ML-r²SCANh predicts that Y₂₉Si₄SbN₃₂ [Pc] has a ΔEf of -1.80 eV/atom. ML-r²SCAN with HSE06's shift gives amorphous Pb45Zr43Nb12 oxide (remark: a learned potential made the glass; this method failed a lab check) an estimated E_Tauc of 3.36 eV. ML-r2SCAN gives amorphous Si47Ta28Al25 oxynitride with 15% N (remark: a learned potential made the glass) an estimated band gap Eg including band-tail states of 2.93 eV. ML-r²SCAN+rVV10 predicts that Ba(110) on LiTaO3(10−10) (lithium niobate structure) (remark: this method failed a lab check) has an interfacial work of separation of 1.32 J/m^2.